{"compound": "SrO", "space_group": "Fm-3m", "system": "interstitial Li, in the growth that favours it most", "method": "ML-r²SCAN with HSE06 band edges", "remark": "further charges may be stable", "formation energy with Fermi level in mid gap [eV]": 0.23}
{"compound": "AlFeMn7Ta3", "space_group": "P3m1, no. 156", "method": "ML-r2SCAN", "phonon-limited resistivity at 300 K [μΩ cm]": 140}
{"compound": "AlCsO4Sr2", "space_group": "Fmm2, no. 42", "method": "ML-r2SCAN", "energy of formation [eV/atom]": -2.80}
{"compound": "B3NbY", "space_group": "Cmcm, no. 63", "system": "(010)-oriented surface", "method": "ML-r2SCAN", "work function [eV]": 3.27}
{"compound": "monolayer antimonene on CoSi2(110)", "method": "ML-r²SCAN+rVV10", "unrelaxed work of separation [J/m²]": 1.36}
{"compound": "SnP2", "space_group": "P21/c", "system": "P and Sn on each other's sites, charge: 0", "method": "ML-r2SCAN", "energy to exchange two nearby atoms [eV]": 0.78}
{"compound": "ErTaO4", "space_group": "P2/c", "method": "ML-HSE06", "electronic permittivity": 4.08}
{"compound": "FrRbHgF4", "space_group": "I4mm", "method": "ML-r2SCAN", "hole mass [m_e]": 1.41}
{"compound": "zinc tantalate", "space_group": "Pbcn, no. 60", "system": "Pd replacing O", "method": "ML-HSE06", "remark": "further charges may be stable", "transition level above valence band (+1/0) [eV]": 3.09}
{"compound": "Pt3Sn on Si(111), with segregated Be", "method": "ML-r2SCAN", "interface energy [J/m²]": -0.91}
{"compound": "GaZnZr", "space_group": "Imma, no. 74", "system": "(211)-oriented surface", "method": "ML-r2SCAN", "work function [eV]": 4.03}
{"compound": "aluminum phosphide", "space_group": "F-43m, no. 216", "system": "Mg replacing Al", "method": "an ML model of the study of a defect (r²SCAN, against HSE06's band edges)", "remark": "further charges may be stable", "defect's formation energy in mid-gap, under the growth that favours it [eV]": 0.84}
{"compound": "Se3Si4Te5", "space_group": "I-4c2, no. 120", "system": "(112)-oriented surface", "method": "ML-r2SCAN", "surface energy [J/m2]": 0.23}
{"compound": "YGaO3/NaTaO3 on LaGaO3(001)", "method": "an ML model of a dielectric-dependent hybrid + spin-orbit coupling", "remark": "this method failed a lab check", "hole barrier from the first layer into the second [eV]": 0.17}
{"compound": "Cr2O5Yb", "space_group": "Pbam, no. 55", "method": "ML-HSE06", "estimated band gap [eV]": 1.57}
{"compound": "SiGe (40.625% Ge)/SiGe (34.375% Ge) heterojunction (substrate: Si0.1875Ge0.8125(001))", "method": "ML-HSE06 + spin-orbit coupling", "remark": "this method failed a lab check", "electron barrier from the first layer into the second [eV]": -0.06}
{"compound": "Cd2(SO4)(OH)2", "space_group": "C2/c", "system": "Li on Cd's site", "method": "ML-r²SCAN with HSE06 band edges", "remark": "further charges may be stable", "transition level above valence band (0/-1) [eV]": 1.65}
{"compound": "HgSbP", "space_group": "Pmm2", "method": "ML-r²SCAN+rVV10", "bulk modulus [GPa]": 36.6}
{"compound": "amorphous Te-Al-Sn (34 at.% Al and 25 at.% Sn, balance Te)", "method": "ML-r2SCAN", "remark": "a learned potential made the glass", "static dielectric constant": 19.3}
{"compound": "MnNi2Zr", "space_group": "I-4m2, no. 119", "method": "ML-r2SCAN", "energy of formation [eV/atom]": -0.27}
{"compound": "LiCr5Te8", "space_group": "F-43m", "system": "(111) surface", "method": "ML-r2SCAN", "work function [eV]": 4.59}
{"compound": "AlSb(110) [F-43m] with a CdCN2(01-12) [R-3m] overlayer", "method": "ML-r²SCAN+rVV10 with HSE06 band edges", "valence offset (film less substrate) [eV]": -1.58}
{"compound": "AgO48Sr23TcW7", "space_group": "P-1, no. 2", "method": "ML-r2SCAN", "electronic permittivity by r2SCAN": 4.51}
{"compound": "monolayer GeS on TaN(110)", "method": "ML-r²SCAN+rVV10 with HSE06 band edges", "remark": "this method failed a lab check", "electron barrier [eV]": 1.22}